| formula | theory | remark | ΔE_f [eV atom⁻¹] |
|---|---|---|---|
| Si0.71Al0.19La0.1O1.855 glass | ML-r2SCAN | a learned potential made the glass | -3.03 |
| Si0.51Sc0.27Y0.22O1.755 glass | ML-r2SCAN | a learned potential made the glass | -3.31 |